Estimates, from a fitted model

For each compound: ML-estimated shear modulus [GPa]; ML-estimated compression modulus [GPa]; ML-estimated average atomic volume [Å³ per atom]
ScCo3Fe9: 75, 150, 12.5
Fd-3m MnBi2O4: 26.8, 60, 16.1
Ti0.885Cr0.0806Sc0.0314O0.0018: 43.4, 110, 17.2
Ho3CaC: 31.9, 55, 26
Ti3Si0.6Ge0.4C2: 135, 170, 12.1
GdAl0.7Si1.3: 54, 80, 20
Hf4AlN3: 121, 220, 13.5
BaSm2Al2O7: 99, 160, 12.2